Surrogate-model predictions

With ML-predicted HSE06, we obtain for In on Zr's site next to Y on Zr's site in monoclinic ZrO2 (remark: shallow levels aren't counted) a thermodynamic charge transition level (0/-2) from the valence band of 1.17 eV.